None of the values below was calculated or measured; each is a machine-learned estimate of what the named method would yield. Some random noise has been added.

Within ML-estimated HSE, the E_bind (> 0 is attractive) for neutral pair from neutral constituents for a pair made of tantalum at an interstitial site and aluminum on a lattice site in diamond cubic elemental silicon comes to 1.65 eV.
The ML-estimated r²SCAN segregation energy (final minus initial energy as the dopant leaves the semiconductor interior for the best interface site) for an interstitial silver atom at the buried interface of a-Zr$_{0.7}$La$_{0.3}$O$_{1.85}$-covered Si(100) (remark: an idealized interface; a learned potential made the glass) is -1.1 eV.
When interstitial Fe adjacent to a Re dopant on a Ge site in zincblende SiGe (F-43m, ordered alloy structure) is treated with ML-estimated HSE, the E_bind (neutral defects, positive if bound) is 1.7 eV.
For a system consisting of Os(0001) on MoN(10-10) with zirconium at a dose of 8.5e14 cm^-2 trapped beneath the film (remark: this method has passed no lab check, and failed one on pairs that react), the ML-estimated r²SCAN+rVV10 relaxed separation work is 4.1 J m-2.
